Nb$_3$V$_3$CoPdRh$_8$ [#12] by ML-DFT-r2SCAN → E$_f$ -0.41 eV per atom
Ba$_2$CuGe$_6$ [#164], (10$\bar{1}$0) facet by ML-RPBE → DFT-RPBE adsorption energy E$_{ads}$ of N 0.79 eV
1L GeS/Cu (100) by ML-r²SCAN+rVV10 → unrelaxed W$_{sep}$ 1.27 J/m2
La$_2$MgRu [#63], (130) facet by ML-DFT-r2SCAN → WF 2.85 eV